Predictions of a model fitted to DFT (not calculations)

a-(Y₂O₃)₀.₃₇₅(Al₂O₃)₀.₃₁₂(SiO₂)₀.₂₁₄(Ta₂O₅)₀.₀₉₈ by ML-r2SCAN (remark: a learned potential made the glass) → energy of formation per atom -3.4 eV/atom